Output of a DFT surrogate (not simulated directly)

- Al(111) on a rhombohedral Bi$_2$S$_3$(0001) substrate: ML-r²SCAN+rVV10 with HSE06 band edges (remark: this method failed a lab check) φ$_{Bn}$ -0.8 eV
- Sr$_{25}$Ag$_5$Pt$_6$Rh$_4$ (I4/mcm): ML-r2SCAN formation energy -0.4 eV atom⁻¹
- silicon-tellurium glass (29 at.% Si and 71 at.% Te): ML-HSE06 (remark: a learned potential made the glass) estimated bandgap without tail states 1.8 eV
- SiSeS (P2$_1$/c), F substitutional on S: ML-r²SCAN+rVV10 with HSE06 band edges (remark: further charges may be stable) E(+1/0) - E$_{VBM}$ 1.6 eV
- FeHg$_7$Sc$_8$Te$_8$ (P1): ML-r²SCAN+rVV10 bulk modulus 52 GPa
- Hf6Ti4Mo5P10 (P6mm): ML-r2SCAN formation energy -1.1 eV atom⁻¹
- Mn$_{23}$C$_6$ (Fm-3m): ML-r2SCAN bulk modulus 117 GPa
- Ba4TiN4 (P42/nmc): ML-r²SCAN+rVV10 conduction-band effective mass 0.7 m0